# Properties predicted by machine learning for real and hypothetical materials

Calculations on a film of La0.8Mg0.2O1.4 on 4H-SiC with ML-r2SCAN with hybrid band edges (remark: a learned potential made the glass; this method failed a lab check) yield a conduction band offset of La0.8Mg0.2O1.4 with respect to 4H-SiC of 0.18 eV.
Calculations on the TaC(100)/single-layer SnS2 contact with ML-r2SCAN+rVV10 yield an unrelaxed work of separation W_sep of 1.32 J/m².
With ML-r2SCAN+rVV10, we obtain for the (001) surface of AgC2S2O6F6 in No. 2 (from the bulk band edges) an ionisation energy of 7.68 eV.
With ML-r²SCAN, we obtain for a dilute solid solution of iron in Ti in No. 194 a solution energy E_sol (elemental solute reference) of 0.63 eV.
Calculations on Bi2Te3 in R-3m with ML-r2SCAN+rVV10 yield a bulk modulus B0 of 29.9 GPa.
Calculations on Zn migration by the vacancy mechanism in ZnO in Fm-3m (charge: 2, path: the easiest) with ML-HSE06 on a learned potential's paths yield an Em of 0.83 eV.
With ML-r²SCAN, we obtain for the (100) surface of Ir3Ga in Pm-3m an E_vac − EF of 4.92 eV.
With ML-r2SCAN+rVV10, we obtain for α-W(110) on an orthorhombic Ba2ZnAs2(010) substrate (remark: this method failed a lab check) a separation work of 1.50 J/m².
Calculations on Pnma AlO2H(100) on Fm-3m Be2C(111) with ML-r2SCAN+rVV10 (remark: this method failed a lab check) yield a separation work of 0.61 J/m².
With ML-r²SCAN, we obtain for Mn3In/Al2O3 (remark: a learned potential made the glass) an unrelaxed work of separation of 0.54 J/m².
With ML-r2SCAN+rVV10, we obtain for delafossite PtCoO2(01-12) on a trigonal SrMg2Sb2(0001) substrate (remark: this method failed a lab check) a separation work of 1.46 J/m².
With ML-HSE06, we obtain for LiBe6Al4SbO15 in R3m an estimated band gap of 5.78 eV.
With ML-HSE06+SOC, we obtain for Zn0.375Mg0.625Se0.625Te0.375/CdTe0.375S0.625 on a (001) Zn0.125Cd0.875Se substrate (remark: this method failed a lab check) a valence band offset of Zn0.375Mg0.625Se0.625Te0.375 with respect to CdS0.625Te0.375 of -0.26 eV.
With ML-r²SCAN, we obtain for Sc2AuSi3 in No. 11 a ΔEf of -0.63 eV per atom.
Calculations on Sc2Zn2CoGe2Ir in No. 71 with ML-r²SCAN (remark: without LO-TO splitting) yield an ω_max(Γ) of 287 cm⁻¹.
With ML-r²SCAN, we obtain for the (331) surface of Ca2BIrO6 in No. 225 an E_vac − EF of 5.19 eV.